# Machine-learning estimates for materials that may not exist

[ML-r2SCAN+rVV10] monolayer PtS2 on CuZn(110): unrelaxed work of separation = 0.99 J/m²
[ML-r²SCAN] CaAg on a diamond (001) substrate: interface energy = 3.71 J/m²